# ML estimates for known or invented materials

ML-r²SCAN+rVV10 predicts that the copper zinc sulfide Cu4ZnS3 (Pcca, orthorhombic) (remark: without LO-TO splitting) has a highest Γ-point phonon frequency of 351 cm⁻¹.

ML-r²SCAN+rVV10 predicts that Ti3C2Cl2/MoSSe monolayer (S side down) has an unrelaxed work of adhesion of 0.3 J/m2.

ML-r²SCAN predicts that the (001) surface of BaPr2MnS5 (I4/mcm) (from the bulk band edges) (remark: 4f levels left out) has a valence band maximum below the vacuum level of 6.1 eV.

ML-r²SCAN gives the Ge–Nb exchange defect in hexagonal Nb5Ge3 (charge: 0) a formation energy of a close antisite pair of 3.7 eV.

ML-r²SCAN gives the silver cadmium titanium sulfide Ag2CdTiS4 (I-4, tetragonal) a heat of formation of -0.8 eV per atom.

ML-r²SCAN predicts that the (20-21) surface plane of Pd3Ag intermetallic (P63/mmc, hexagonal) has a surface energy γ of 1.4 J/m2.

ML-HSE gives NaKBr2 (R-3m) an estimated bandgap energy of 5.5 eV.

ML-r²SCAN gives Cr2ZrN4 (Pbcn) (temperature: 300) a r2SCAN-BTE orientationally averaged lattice thermal conductivity at room temperature in the isotopically pure limit of 11 W/(m·K).

ML-r²SCAN gives BaYNiS3 (Cmcm) (at 300 K) a κ_lat without phonon-isotope scattering of 2.3 W/(m·K).

ML-r²SCAN predicts that Zn12W11TeO48 (C2, monoclinic) has an estimated bandgap energy of 3.0 eV.

ML-r²SCAN predicts that a (010)-oriented RbC6O3BrH4 surface (P21/c, monoclinic) has a valence band maximum below the vacuum level of 5.2 eV.

ML-r²SCAN gives Nb6MnAl intermetallic (Pm-3, cubic) a compression modulus of 161 GPa.

ML-r²SCAN+rVV10 with HSE06 band edges predicts that the Sn(100)/pseudobrookite-structured Ta3N5(011) interface has a barrier height ΦBn of 0.0 eV.

ML-r²SCAN predicts that the barium bismuth sulfide Ba2BiS3 (P-3m1, trigonal) has an estimated bandgap energy of 0.0 eV.

ML-GGA-PBEsol gives Nd5Pd2Bi intermetallic (I4/mcm, tetragonal) a bulk resistivity at room temperature of 172 μΩ cm.

ML-r²SCAN predicts that KMg(NC2)3 (R3) has a static relative permittivity of 4.9.

ML-r²SCAN gives Ra2MgPoAu6 (Fm-3m) a shear modulus of 17 GPa.

ML-r²SCAN predicts that the (001) surface plane of lanthanum ruthenium gallium boride LaRu2Ga2B (P4/mmm, tetragonal) has an electron work function of 2.3 eV.

ML-r²SCAN+rVV10 gives amorphous As51Sn44Si5 oxide (remark: a learned potential made the glass) a mass density ρm of 5.0 g cm⁻³.

ML-r²SCAN+rVV10 predicts that VTe2/MoSi2N4 monolayer has an unrelaxed work of adhesion of 0.3 J/m2.

ML-r²SCAN predicts that BaZnC3O8 (P-1, triclinic) has a CBM effective mass of 1.6 mₑ.

ML-r²SCAN predicts that the strontium titanium zinc oxide SrTi2ZnO6 (P-1, triclinic) (remark: without LO-TO splitting) has a highest Γ-point phonon frequency of 800 cm⁻¹.

ML-r²SCAN predicts that CaAg on Ga2AsSb(110) has an energy per unit interface area of -0.9 J/m2.

ML-r²SCAN predicts that the (010) surface plane of cesium potassium zirconium sulfide CsKZrS3 (C2/c, monoclinic) (from the bulk band edges) has a valence band maximum below the vacuum level of 4.2 eV.